Machine-learning estimates, not calculations

{"formula": "GaAs (gallium monoarsenide)", "case": "Cl-Hf pair (Cl(As)–Hf(Ga))", "xc": "ML-predicted HSE06", "remark": "shallow levels aren't counted", "transition level ε(+1/0) measured down from the CBM [eV]": 0.1}
{"formula": "alpha-quartz silicon(IV) oxide", "case": "Ag-Cu pair (Ag(Si)–Cuᵢ)", "xc": "estimated HSE06", "remark": "shallow levels aren't counted", "transition level ε(+1/0) measured down from the CBM [eV]": 5.75}
{"formula": "Ge (germanium)", "case": "Mo-Te pair (Mo(Ge)–Te(Ge))", "xc": "ML-estimated HSE06", "remark": "shallow levels aren't counted", "transition level ε(+2/+1) measured down from the CBM [eV]": 0.08}
{"formula": "tetragonal SrTiO3", "sg": "I4/mcm", "case": "As on Sr's site next to Na on Sr's site", "xc": "surrogate HSE06", "remark": "shallow levels aren't counted", "transition level ε(+2/0) measured down from the CBM [eV]": 1.93}
{"formula": "4H-SiC", "sg": "P63mc", "case": "F on Si's site next to interstitial C", "xc": "surrogate HSE06", "remark": "shallow levels aren't counted", "transition level ε(0/-1) measured down from the CBM [eV]": 1.26}
{"formula": "HfO₂ (hafnium(IV) oxide)", "sg": "Pca2₁", "case": "S-W pair (S(O)–W(Hf))", "xc": "surrogate HSE06", "remark": "shallow levels aren't counted", "transition level ε(+4/+2) measured down from the CBM [eV]": 4.59}
{"formula": "c-diindium trioxide", "case": "As-O pair (As(In)–Oᵢ)", "xc": "estimated HSE06", "remark": "shallow levels aren't counted", "transition level ε(+2/0) measured down from the CBM [eV]": 0.96}
{"formula": "cubic scandium sesquioxide", "case": "defect pair of a H interstitial defect and a vanadium interstitial defect", "xc": "ML-predicted HSE06", "remark": "shallow levels aren't counted", "transition level ε(-1/-2) measured down from the CBM [eV]": 0.15}
{"formula": "θ-aluminum(III) oxide", "case": "Y-vacancy pair (Y(Al)–V(Al))", "xc": "ML-estimated HSE06", "remark": "shallow levels aren't counted", "transition level ε(0/-1) measured down from the CBM [eV]": 5.35}
{"formula": "h-BN", "sg": "P63/mmc", "case": "La on B's site next to interstitial B", "xc": "ML-HSE06", "remark": "shallow levels aren't counted", "transition level ε(0/-1) measured down from the CBM [eV]": 1.1}
{"formula": "MgO (magnesium monoxide)", "case": "B-Nb pair (B(Mg)–Nb(Mg))", "xc": "estimated HSE06", "remark": "shallow levels aren't counted", "transition level ε(+4/+3) measured down from the CBM [eV]": 4.2}
{"formula": "wurtzite beryllium monoxide", "sg": "P6₃mc", "case": "La-K pair (La(Be)–Kᵢ)", "xc": "ML-HSE06", "remark": "shallow levels aren't counted", "transition level ε(+2/0) measured down from the CBM [eV]": 2.55}
{"formula": "diamond cubic Si", "sg": "Fd-3m", "case": "vacancy of Si next to interstitial Co", "xc": "surrogate HSE06", "remark": "shallow levels aren't counted", "transition level ε(0/-1) measured down from the CBM [eV]": 0.46}
{"formula": "β-Ga2O3", "sg": "C2/m", "case": "N on O's site next to interstitial Cu", "xc": "ML-estimated HSE06", "remark": "shallow levels aren't counted", "transition level ε(+1/0) measured down from the CBM [eV]": 1.87}
{"formula": "monoclinic zirconium(IV) oxide", "case": "Cl-C pair (Cl(O)–Cᵢ)", "xc": "surrogate HSE06", "remark": "shallow levels aren't counted", "transition level ε(+5/+2) measured down from the CBM [eV]": 2.53}
{"formula": "hafnon (hafnium(IV) silicate)", "case": "Al-Mo pair (Al(Hf)–Mo(Si))", "xc": "ML-estimated HSE06", "remark": "shallow levels aren't counted", "transition level ε(0/-1) measured down from the CBM [eV]": 3.12}
{"formula": "rutile (titanium(IV) oxide)", "case": "O-F pair (O(Ti)–Fᵢ)", "xc": "surrogate HSE06", "remark": "shallow levels aren't counted", "transition level ε(-2/-3) measured down from the CBM [eV]": 0.67}
{"formula": "HfZrO4", "sg": "Pc", "case": "Zn on Hf's site next to interstitial H, an ordered alloy", "xc": "surrogate HSE06", "remark": "shallow levels aren't counted", "transition level ε(-1/-3) measured down from the CBM [eV]": 1.12}
{"formula": "beta-trisilicon tetranitride", "sg": "P6₃/m", "case": "Re-O pair (Re(Si)–Oᵢ)", "xc": "ML-estimated HSE06", "remark": "shallow levels aren't counted", "transition level ε(-1/-2) measured down from the CBM [eV]": 1.48}
{"formula": "zinc-blende ZnS", "sg": "F-43m", "case": "Na on Zn's site next to interstitial O", "xc": "ML-predicted HSE06", "remark": "shallow levels aren't counted", "transition level ε(-1/-3) measured down from the CBM [eV]": 0.91}
{"formula": "zinc-blende GaP", "sg": "F-43m", "case": "W on Ga's site next to a vacancy of P", "xc": "ML-HSE06", "remark": "shallow levels aren't counted", "transition level ε(+1/0) measured down from the CBM [eV]": 1.43}
{"formula": "ZnTe (zinc telluride)", "case": "Mn-P pair (Mn(Zn)–P(Te))", "xc": "ML-predicted HSE06", "remark": "shallow levels aren't counted", "transition level ε(-1/-2) measured down from the CBM [eV]": 0.37}
{"formula": "cubic diamond (carbon)", "case": "B-Pt pair (B(C)–Pt(C))", "xc": "ML-predicted HSE06", "remark": "shallow levels aren't counted", "transition level ε(+1/0) measured down from the CBM [eV]": 3.77}
{"formula": "wurtzite GaN", "sg": "P63mc", "case": "C on N's site next to interstitial N", "xc": "estimated HSE06", "remark": "shallow levels aren't counted", "transition level ε(0/-1) measured down from the CBM [eV]": 0.22}